crystal & method & mass density [g/cm3] \\
\hline
amorphous Sc$_{0.63}$Si$_{0.37}$O$_{1.685}$ & an ML model of a learned potential & 3.3 \\
amorphous Ga$_{0.17}$Si$_{0.11}$Se$_{0.22}$S$_{0.5}$ & an ML model of a learned potential & 2.9 \\
amorphous Ge$_{0.11}$S$_{0.89}$ & an ML model of a learned potential & 2.1 \\
amorphous Ge$_{0.44}$Te$_{0.56}$ & an ML model of a learned potential & 5.5 \\
amorphous Sb$_{0.24}$Te$_{0.12}$S$_{0.64}$ & an ML model of a learned potential & 3.9 \\
amorphous Si$_{0.41}$Y$_{0.34}$Ta$_{0.25}$O$_{1.955}$ & an ML model of a learned potential & 4.8 \\
amorphous Sb51Sc49 oxide & an ML model of a learned potential & 4.3 \\
amorphous Sb$_{0.12}$Te$_{0.24}$Se$_{0.64}$ & an ML model of a learned potential & 5.0 \\
amorphous Ge$_{0.26}$Si$_{0.05}$Te$_{0.59}$Se$_{0.1}$ & an ML model of a learned potential & 5.0 \\
amorphous Ge$_{0.22}$Si$_{0.14}$Te$_{0.64}$ & an ML model of a learned potential & 4.8 \\
amorphous Si6Sb7Se87 & an ML model of a learned potential & 4.1 \\
amorphous Ta72Si28 oxide & an ML model of a learned potential & 5.4 \\
amorphous Sc$_{0.57}$Al$_{0.26}$Ti$_{0.17}$O$_{1.585}$ & an ML model of a learned potential & 3.7 \\
amorphous La55Si28Ta10Sr7 oxynitride with 15% N & an ML model of a learned potential & 5.6 \\
amorphous Y47Ti25La21As7 oxide & an ML model of a learned potential & 5.1 \\
amorphous Al58Mg37Ta5 oxynitride with 8% N & an ML model of a learned potential & 3.3 \\